Estimates, from a fitted model

Columns: ML-estimated indentation hardness [GPa]; ML-estimated thermal conductivity k [W/(m K)]; ML-estimated Debye temperature Θ_D [K]; ML-estimated modulus of compression [GPa]; ML-estimated formation enthalpy [eV/atom]
Mg<sub>0.83</sub>Cu<sub>0.17</sub>O 11.1, 9.5, 761, 154, -2.70
YGaVMoW 6.7, 7.2, 302, 141, -0.21
Tb8Yb3Be6Sb12 3.86, 2.68, 240, 65, -0.88
hexagonal C<sub>2</sub>HfMo [P-6m2] 17.6, 24.4, 588, 285, -0.64
Sb2TiO7 9.6, 6.2, 535, 141, -2.04
Ta3Mn7 9.5, 7.3, 372, 178, -0.15
Ni3Sn2I6Br8 0.98, 0.67, 127, 14.0, -0.55
NiO<sub>12</sub> 2.21, 2.71, 288, 13.1, -0.05
CSiTi<sub>2</sub> MAX phase 5.1, 38.1, 716, 178, -0.85
AlC<sub>2</sub>Ca<sub>2</sub>Sc 5.2, 6.9, 463, 80, -0.41
Ta<sub>0.95</sub>Re<sub>0.05</sub> 2.56, 34.2, 268, 210, -0.05
tetragonal Al<sub>2</sub>CCeNi<sub>2</sub> [I4/mmm] 7.8, 21.0, 411, 133, -0.58
OsSi<sub>2</sub> 13.6, 19.9, 492, 222, -0.39
Tb2CoC4 10.1, 5.4, 435, 147, -0.38
MgBi2O4 4.16, 2.16, 273, 59, -1.73
Gd0.94Ce0.06 0.73, 6.0, 171, 36.8, -0.07
BDyS<sub>3</sub> 3.70, 1.80, 317, 70, -1.44
C<sub>2</sub>CaO<sub>6</sub>Zn 4.13, 3.11, 513, 98, -2.10
MnV<sub>4</sub> 4.70, 31.9, 427, 167, -0.11
F (elemental fluorine) 0.52, 2.33, 157, 4.01, -0.22
hexagonal Y<sub>0.5</sub>Dy<sub>0.5</sub> [P6<sub>3</sub>/mmc] 0.478, 10.9, 197, 40.4, -0.07
B2Rh 17.1, 49.4, 593, 260, -0.26
Eu<sub>2</sub>Ge<sub>2</sub>O<sub>7</sub> 8.1, 4.37, 386, 123, -2.72
CoFeGaPt 3.71, 35.2, 296, 199, -0.33
SnTe<sub>5</sub> 0.75, 4.67, 144, 29.7, -0.12
Ru2C 10.3, 19.1, 477, 309, 0.14
Nb3.6Ge0.4 6.3, 11.0, 305, 180, -0.15
hexagonal C<sub>4</sub>In<sub>4</sub>Si [P6<sub>3</sub>mc] 6.0, 7.2, 350, 107, 0.40
Mg2Pd11 2.06, 49.4, 292, 160, -0.27
Co<sub>2</sub>O<sub>3</sub> (dicobalt trioxide) 16.4, 17.2, 619, 236, -1.27
ScB<sub>0.7</sub>Rh<sub>3</sub>C<sub>0.3</sub> 8.9, 20.3, 397, 214, -0.73
V<sub>1.98</sub>SnPt<sub>0.02</sub>C 3.66, 24.6, 383, 166, -0.40